At the ML-r2SCAN meta-GGA level, BaAgTeF (space group P2<sub>1</sub>/c, #14) shows an electron band mass of 0.36 mₑ.
At the ML-r²SCAN+U level, Cs2MnPO6 (space group P21/m) shows an electron band mass of 7.7 mₑ.
At the ML-r2SCAN meta-GGA level, Sm<sub>3</sub>Zr<sub>6</sub>Mo<sub>3</sub>N<sub>17</sub> (space group P-1, #2) shows an electron band mass of 1.89 mₑ.
At the ML-r²SCAN+rVV10 level, C8H6BCl2N (space group P-1) shows an electron band mass of 4.9 mₑ.
At the ML-r²SCAN+rVV10 level, C<sub>10</sub>H<sub>8</sub>Br<sub>2</sub>CuSe<sub>2</sub> (space group C2/c, #15) shows an electron band mass of 13.6 mₑ.
At the ML-r²SCAN+rVV10 level, ordered Cs<sub>0.25</sub>Rb<sub>0.25</sub>Na<sub>0.5</sub>InTe<sub>2</sub> (space group Pmn2<sub>1</sub>, #31) shows an electron band mass of 0.28 mₑ.
According to ML-r²SCAN+rVV10, Rb<sub>4</sub>Ca<sub>3</sub>TlI<sub>11</sub> (space group Cc, #9) has an electron band mass of 1.44 mₑ.
At the ML-r²SCAN+rVV10 level, C<sub>11</sub>H<sub>11</sub>NO<sub>4</sub>S (space group P-1, #2) shows an electron band mass of 6.6 mₑ.
According to ML-r²SCAN+rVV10, Sn<sub>3</sub>Ir<sub>2</sub>Se<sub>3</sub> (space group R-3, #148) has an electron band mass of 0.52 mₑ.
At the ML-r²SCAN+rVV10 level, HfInTe<sub>11</sub>MoW<sub>4</sub> (space group F-43m, #216) shows an electron band mass of 1.35 mₑ.
At the ML-r²SCAN+rVV10 level, Pb4P6S13 (space group C2/m) shows an electron band mass of 0.96 mₑ.
According to ML-r²SCAN+rVV10, Sc<sub>2</sub>GeSe<sub>4</sub> (space group Fd-3m, #227) has an electron band mass of 0.69 mₑ.
At the ML-r2SCAN meta-GGA level, Ca<sub>4</sub>Sb<sub>2</sub>S (space group I-42d, #122) shows an electron band mass of 1.21 mₑ.
At the ML-r²SCAN+U level, RuTaMgO<sub>6</sub> (space group P4<sub>2</sub>nm, #102) shows an electron band mass of 2.20 mₑ.
According to ML-r²SCAN+U+rVV10, NaCrCl<sub>4</sub> (space group C2/c, #15) has an electron band mass of 6.2 mₑ.
At the ML-r2SCAN meta-GGA level, ordered LaGa<sub>1.5</sub>Al<sub>1.5</sub>B<sub>4</sub>O<sub>12</sub> (space group P1, #1) shows an electron band mass of 12.3 mₑ.
According to ML-r²SCAN+U, TaV<sub>2</sub>CrO<sub>6</sub> (space group R3, #146) has an electron band mass of 5.2 mₑ.
At the ML-r²SCAN+rVV10 level, TlBiCl6 (space group C2/c) shows an electron band mass of 1.24 mₑ.
At the ML-r²SCAN+rVV10 level, As<sub>2</sub>S<sub>3</sub> (space group P2<sub>1</sub>/c, #14) shows an electron band mass of 0.99 mₑ.
According to ML-r²SCAN+rVV10, Cs<sub>2</sub>Y<sub>14</sub>TaSb<sub>2</sub>I<sub>50</sub>Cl<sub>4</sub> (space group P2<sub>1</sub>/c, #14) has an electron band mass of 4.7 mₑ.
At the ML-r²SCAN, without spin-orbit coupling, over all directions level, LiBeIn<sub>3</sub>As<sub>4</sub> (space group P-42m, #111) shows an electron band mass of 0.080 mₑ.
At the ML-HSE06 with spin-orbit coupling where it matters, over all directions level, Sm2MgSe4 (space group Fd-3m) (carriers: electrons) shows an electron band mass of 0.38 mₑ.
According to ML-r2SCAN meta-GGA, Cd<sub>2</sub>FeF<sub>8</sub> (space group C2/m, #12) has an electron band mass of 6.4 mₑ.
According to ML-r²SCAN+rVV10, CH8N10 (space group P-1) has an electron band mass of 10.2 mₑ.
At the ML-r2SCAN meta-GGA level, NaAtO<sub>2</sub>F<sub>2</sub> (space group Cmcm, #63) shows an electron band mass of 1.31 mₑ.
According to ML-r²SCAN+rVV10, CaTl2PaCl8 (space group P2/m) has an electron band mass of 16.6 mₑ.
According to ML-r²SCAN+rVV10, MnSb<sub>2</sub>N<sub>4</sub>H<sub>8</sub>S<sub>4</sub> (space group C2/c, #15) has an electron band mass of 0.87 mₑ.
At the ML-r2SCAN meta-GGA level, Li<sub>2</sub>Zn<sub>3</sub>Pb<sub>6</sub>Au<sub>4</sub>O<sub>18</sub> (space group P2<sub>1</sub>/c, #14) shows an electron band mass of 0.77 mₑ.
According to ML-r2SCAN meta-GGA, Dy2O3 (space group Ia-3) has an electron band mass of 0.51 mₑ.
According to ML-r²SCAN+rVV10, Sr<sub>5</sub>Hf<sub>2</sub>Pb<sub>5</sub>O<sub>16</sub> (space group P1, #1) has an electron band mass of 0.75 mₑ.
At the ML-r²SCAN+rVV10 level, AlGeBr<sub>5</sub> (space group Cc, #9) shows an electron band mass of 1.28 mₑ.
According to ML-r²SCAN+rVV10, Sr3BiP (space group Cmmm) has an electron band mass of 0.181 mₑ.